| compound | space group | case | functional | remark | result |
|---|---|---|---|---|---|
| amorphous Ta/Zr/Pb-doped HfO2 (11 cation % Ta, 9 cation % Zr and 4 cation % Pb) | - | - | ML-DFT-r2SCAN | a learned potential made the glass | static dielectric constant 20.0 |
| CuIn2HfO6 | R3 | - | ML-DFT-r2SCAN | - | hole eff. mass 7.2 m₀ |
| ZnSe (001) contacted by ScIr | - | - | ML-r2SCAN with HSE06 band edges | this method failed a lab check | Schottky barrier to the conduction band 0.85 eV |
| amorphous P-Bi-La-O (cation ratio P:Bi:La = 63:23:14) | - | - | ML-r2SCAN with HSE06's shift | a learned potential made the glass; this method failed a lab check | predicted Tauc band gap 5.10 eV |
| LaY3Lu3PO13 | Pnma | - | ML-DFT-r2SCAN | - | hole eff. mass 3.7 m₀ |
| Ba4AlS5 | P-1 | - | ML-r2SCAN+rVV10 | - | predicted bandgap 0.95 eV |
| SrAg6O8 | Fm-3m | - | ML-DFT-r2SCAN | - | incompressibility 101 GPa |
| YBiO4 | P2/c | (010) surface, from the bulk band edges | ML-DFT-HSE06 | - | ionisation energy 8.72 eV |
| SrNi2Ga3 | Cmcm | - | ML-DFT-r2SCAN | - | Drude plasma energy ħΩ_p 3.32 eV |
| Zn3In3GaAs2S9 | P-1 | - | ML-G0W0 with spin-orbit coupling | - | predicted bandgap 2.04 eV |
| Ca3Al3TaSi2O14 | P321 | - | ML-DFT-r2SCAN | without LO-TO splitting | top zone-centre optical mode 1022 cm-1 |
| CsRbPdI4 | Pmmm | (112) surface | ML-r2SCAN+rVV10 | - | surface energy σ 0.21 J m-2 |